# Values estimated by a neural network for known or invented materials

crystal; space group; system; functional; electron work function [eV]
Sn2Mg4N; I4_1/amd; (001) face; ML-r²SCAN+rVV10; 4.19